Estimates for ideal, clean interfaces

| Compound | Theory | Remark | Work of separation [J/m²] |
|---|---|---|---|
| TiC (110) covered by Al (111) | ML-predicted r²SCAN+rVV10 | this method has passed no lab check, and failed one on pairs that react | 3.8 |
| orthorhombic CoGe2 (110) on top of tetragonal CdGeAs2 (100) | ML-predicted r²SCAN+rVV10 | this method failed a lab check: work of separation | 1.9 |
| tetragonal CoPt (101) on top of CrB-type TaB (111) | ML-predicted r²SCAN+rVV10 | - | 4.4 |
| P-3m1 Co2AlSi2(01-11) on I-42d CuGaSe2(110) | ML-predicted r²SCAN+rVV10 | this method failed a lab check: work of separation | 1.1 |
| rhombohedral NaLuS2 (0001) on top of C-type Lu2Si2O7 (110) | ML-predicted r²SCAN+rVV10 | - | 0.6 |
| tetragonal TiAl3 (101) on top of rhombohedral Pt3Te4 (0001) | ML-predicted r²SCAN+rVV10 | - | 1.5 |
| tetragonal Th2N2Te (103) on top of cubic ZnTe (110) | ML-predicted r²SCAN+rVV10 | - | 0.7 |
| orthorhombic Ta5B6 (010) on top of cubic MgSe2 (110) | ML-predicted r²SCAN+rVV10 | this method failed a lab check: work of separation | 1.6 |
| face-centered cubic Ac (100) on top of B1 MgO (100) | ML-predicted r²SCAN+rVV10 | this method failed a lab check: work of separation | 0.4 |
| Pm-3m YPd3(111) on Pm-3m ScAl3(111) | ML-predicted r²SCAN+rVV10 | - | 3.4 |
| tetragonal Ni3P (100) on top of cubic CsBr (110) | ML-predicted r²SCAN+rVV10 | this method failed a lab check: work of separation | 0.6 |
| rutile-type SiO2 (110) covered by Ni (111) | ML-predicted r²SCAN+rVV10 | this method failed a lab check: a work of adhesion's change between two substrates | 1.2 |
| Mo-terminated Mo3Si (110) covered by In (101) | ML-predicted r²SCAN+rVV10 | this method has passed no lab check, and failed one on pairs that react | 3 |
| TiSi2 (010) [Fddd] on top of hexagonal BN (0001) | ML-predicted r²SCAN+rVV10 | this method failed a lab check: work of separation | 0.3 |
| F-43m HfPdSn(100) on R-3m KLaO2(0001) | ML-predicted r²SCAN+rVV10 | - | 0.5 |
| cubic Laves phase MgCu2 (111) on top of trigonal SrMg2N2 (0001) | ML-predicted r²SCAN+rVV10 | this method failed a lab check: work of separation | 1.5 |
| trigonal Pr2O2Se (01-11) on top of orthorhombic LaAsTe (001) | ML-predicted r²SCAN+rVV10 | - | 1 |
| monoclinic V2O5 (001) on top of zircon TbVO4 (100) | ML-predicted r²SCAN+rVV10 | - | 0.5 |
| Fm-3m Pd(111) on Fm-3m CdF2(111) | ML-predicted r²SCAN+rVV10 | this method failed a lab check: work of separation | 0.8 |
| monoclinic PbTi3O7 (100) on top of vacancy-ordered double perovskite Cs2ZrCl6 (110) | ML-predicted r²SCAN+rVV10 | - | 0.3 |
| face-centered cubic Pd (100) on top of orthorhombic GdScO3 (100) | ML-predicted r²SCAN+rVV10 | this method failed a lab check: work of separation | 2 |
| hexagonal ZrB2 (0001) on top of tetragonal Nb3B2 (100) | ML-predicted r²SCAN+rVV10 | - | 5.4 |
| P4/mmm CoPt(101) on Pm-3m Na3OCl(100) | ML-predicted r²SCAN+rVV10 | this method failed a lab check: work of separation | 1 |
| B2 NdCd (111) on top of orthorhombic Mo2C (010) | ML-predicted r²SCAN+rVV10 | - | 3.5 |
| chalcopyrite MgGeAs2 (110) on top of tetragonal CuInSe2 (110) | ML-predicted r²SCAN+rVV10 | - | 1.3 |
| trigonal Ni2In3 (01-11) on top of rhombohedral TiNb3O6 (10-11) | ML-predicted r²SCAN+rVV10 | this method failed a lab check: work of separation | 0.9 |
| rhombohedral KLaTe2 (10-14) on top of tetragonal LaOF (100) | ML-predicted r²SCAN+rVV10 | - | 0.6 |
| Fm-3m HfC(100) on Fm-3m ScAs(100) | ML-predicted r²SCAN+rVV10 | - | 1.1 |
| Ni2B (101) covered by Ni (111) | ML-predicted r²SCAN+rVV10 | this method has passed no lab check, and failed one on pairs that react | 4.2 |
| face-centered cubic Rh (110) on top of γ-Sr2GeSe4 (010) | ML-predicted r²SCAN+rVV10 | this method failed a lab check: work of separation | 1.6 |
| MgCu2-type ScNi2 (110) on top of cubic SrTl (100) | ML-predicted r²SCAN+rVV10 | - | 2.6 |
| Pnma Pt2Ge3(100) on R-3m PtTe(0001) | ML-predicted r²SCAN+rVV10 | - | 1.3 |